# A fitted model's guesses for possibly hypothetical materials (not calculations)

Compound, Space group, Method, Effective mass of holes [m_e]
FrCsI2O6, No. 160, ML-DFT (r2SCAN), 1.55